crystal & theory & remark & VBO (film − the substrate) [eV] \\
\hline
CaFe2O4-type SrY2O4(001) covered by tetragonal Zn3P2(100) & ML-r2SCAN+rVV10 with HSE06 band edges & - & 3.03 \\
F-43m BeSe(110) on C2/m As2Te3(201) & ML-r2SCAN+rVV10 with HSE06 band edges & - & -1.17 \\
cubic Ge(111) covered by rhombohedral CdCN2(01-12), fit 3 & ML-r2SCAN+rVV10 with HSE06 band edges & - & -1.73 \\
P-3m1 La2O2S(0001) on P63mc InN(11-20) & ML-r2SCAN+rVV10 with HSE06 band edges & - & -0.69 \\
cubic HfPdSn(110) covered by cubic SrTe(100) & ML-r2SCAN+rVV10 with HSE06 band edges & - & -1.52 \\
tetragonal ThOS(001) covered by trigonal Sm2O2Se(01-11) & ML-r2SCAN+rVV10 with HSE06 band edges & 4f levels left out & 0.46 \\
tetragonal AgAlS2(101) covered by tetragonal GeO2(100) & ML-r2SCAN+rVV10 with HSE06 band edges & - & -2.90 \\
tetragonal Bi2O2Se(103) covered by antifluorite K2Te(110) & ML-r2SCAN+rVV10 with HSE06 band edges & - & -0.03 \\
P-421m BaS3(100) on Fm-3m SnF3(110), fit 3 & ML-r2SCAN+rVV10 with HSE06 band edges & - & 1.74 \\
I-42m Zr3GeO8(101) on P-31m InSiTe3(0001) & ML-r2SCAN+rVV10 with HSE06 band edges & - & -1.72 \\
R-3m NaLuS2(10-14) on Pmn21 Cu2ZnSiS4(010) & ML-r2SCAN+rVV10 with HSE06 band edges & - & -0.42 \\
hexagonal BN(0001) covered by cubic Sc2O3(100) & ML-r2SCAN+rVV10 with HSE06 band edges & - & -0.53 \\
monoclinic Li3TaO4(001) covered by orthorhombic SrZnO2(100) & ML-r2SCAN+rVV10 with HSE06 band edges & - & 1.40 \\
trigonal SrSb2O6(11-20) covered by cubic BaS(100), fit 2 & ML-r2SCAN+rVV10 with HSE06 band edges & - & 2.21 \\
rhombohedral BaTiO3(11-20) covered by trigonal Cs2PtC2(10-10) & ML-r2SCAN+rVV10 with HSE06 band edges & - & 3.51 \\
cubic InP(100) covered by rhombohedral Ba3Nb2O8(0001) & ML-r2SCAN+rVV10 with HSE06 band edges & - & -3.12 \\
P213 RuSi(110) on C2/c Ta2O5(001) & ML-r2SCAN+rVV10 with HSE06 band edges & - & 3.79 \\
sulvanite-type Cu3VSe4(100) covered by rhombohedral RbSmS2(10-14) & ML-r2SCAN+rVV10 with HSE06 band edges & 4f levels left out & -0.39 \\
F-43m CuCl(110) on F-43m ZnS(110) & ML-r2SCAN+rVV10 with HSE06 band edges & - & 0.88 \\
Pnma P2O5(100) on Pc Ag2ZnSiS4(010) & ML-r2SCAN+rVV10 with HSE06 band edges & - & -4.91 \\
tetragonal CuGaS2(103) covered by cubic ScF3(110) & ML-r2SCAN+rVV10 with HSE06 band edges & - & -5.49 \\
orthorhombic GdAlO3(100) covered by cubic PbTe(110), fit 2 & ML-r2SCAN+rVV10 with HSE06 band edges & 4f levels left out & 3.19 \\
fluorite-type HgF2(111) covered by 4H-CdBr2(0001) [4H polytype] & ML-r2SCAN+rVV10 with HSE06 band edges & - & 0.44 \\
monoclinic Cu2SnS3(010) covered by tetragonal ZnSnP2(110) & ML-r2SCAN+rVV10 with HSE06 band edges & - & -0.33 \\